However they are worded, all statements below give machine-learned estimates of the named method's results, not calculations or measurements. Some random noise has been added.

For Sb on N's site next to interstitial Au in BN (F-43m), ML-estimated HSE06 gives the binding energy E<sub>b</sub> (neutral defects, energy cost of separating the pair) as 0.3 eV.
Applied to Mn5Si3-type Ti5Si3(10-10) coated with Ag(111), with C impurities at 4.6e14 cm⁻² at the boundary (remark: this method has passed no lab check, and failed one on pairs that react), ML-estimated r2SCAN+rVV10 gives the relaxed adhesion energy (work per area to split the interface, minimized over which surface keeps the impurity) as about 1.97 J/m^2.
ML-estimated HSE06 predicts the binding energy E$_b$ (neutral defects, > 0 is attractive) for a H–Cd defect pair (H$_{Ge}$–Cd$_{Ge}$) in diamond-cubic germanium to be 1.3 eV.
Estimated binding energy E_b (positive = bound) for neutral pair from neutral constituents for the (Te_O–Au_i) defect complex in C-type scandium oxide (ML-estimated HSE06): about 1.21 eV.
In the ML-estimated r2SCAN description of the C-on-Ge substitution at the interface between a-Lu2O3 and Ge(001) (remark: an idealized interface; a learned potential made the glass), the dopant segregation energy (positive if the dopant prefers the semiconductor interior to every interface site) is -0.93 eV.
In the case of an interstitial Ni atom at the interface between Y2In (relaxed from COD 1539401) and Si(001) (remark: an idealized interface), the segregation energy (minimum dopant energy over interface sites minus its energy within the semiconductor) from ML-estimated r2SCAN is -1.1 eV.
Question: For one Mo atom in an interstitial position trapped by a cluster of two Se substituted next to a vacancy in diamond-cubic Ge (Fd-3m), what is the interstitial trapping energy (energy before capture minus energy after, neutral charge states throughout) in ML-estimated HSE06? Answer: 2.2 eV.
Method: ML-estimated HSE06; property: pairing energy (> 0 is attractive) for neutral defects; structure: a S–Sb defect pair (Sᵢ–Sb_Si) in zinc blende Si₀.₅Ge₀.₅ (an ordered alloy); value: about 0.9 eV.
ML-estimated HSE06 puts the binding energy E_b for neutral pair from neutral constituents (> 0 is attractive) for the Ru(Si)–In(Si) pair in Si at 0.2 eV.
Checked the ML-estimated r2SCAN+rVV10 film-substrate work of separation (including relaxation, with the impurity remaining on the surface where it is more stable) for a layer of Co(0001) on a substrate of Pt-terminated delafossite-type PtCoO2(0001) with 10.4 atoms/nm² of Cl sandwiched between them (remark: this method has passed no lab check, and failed one on pairs that react) and got 1.82 J/m^2.
